Q: What does ML-DD-r2SCANH with spin-orbit coupling give for the lithium zinc oxide Li2Zn4O5 [Pnnm]?
A: The predicted Eg is 4.20 eV.

Task: estimate the ML-HSE06 result for Ca3Bi6Se8S4 [Cmcm].
Answer: predicted Eg 1.29 eV

Q: What does ML-GW (G0W0@r2SCAN) give for lithium strontium orthophosphate (LiSrPO4) [P63]?
A: The predicted Eg is 8.57 eV.

Q: What does ML-PBE0 give for ordered Sr0.125Ca0.875F2 [Fm-3m]?
A: The predicted Eg is 9.86 eV.

Q: What does ML-HSE06 give for SrSc5Lu2Ta8O32 [P2]?
A: The predicted Eg is 0.03 eV.

Q: What does ML-HSE06 give for C8H24N6NiO4 [P-1]?
A: The predicted Eg is 4.14 eV.

Q: What does ML-HSE06 give for anhydrous calcium sulfate (CaSO4) [I41/a]?
A: The predicted Eg is 7.96 eV.

Task: estimate the ML-HSE06 result for FCl4 [C2/m].
Answer: predicted Eg 2.97 eV

Q: What does ML-HSE06 give for K3Rb2Cd2Ni3F15 [Pnma]?
A: The predicted Eg is 5.57 eV.

Task: estimate the ML-HSE06 result for the iron thorium fluoride Fe2ThF8 [I-42m].
Answer: predicted Eg 3.87 eV

Q: What does ML-HSE06 give for YZnF5 [P21/c]?
A: The predicted Eg is 7.67 eV.

Q: What does ML-HSE06 give for Li2PdO [P21/c]?
A: The predicted Eg is 0.35 eV.

Q: What does ML-HSE06 give for Y11Te2Pd3Se14 [I4/mmm]?
A: The predicted Eg is 0.00 eV.

Q: What does ML-DD-RSH-CAM with spin-orbit coupling give for CdNb2O6 [Pbcn]?
A: The predicted Eg is 5.94 eV.

Q: What does ML-HSE06 give for the thallium iodide TlI4 [P1]?
A: The predicted Eg is 1.91 eV.

Q: What does ML-HSE06 give for W(NH3)O3 [R3]?
A: The predicted Eg is 5.04 eV.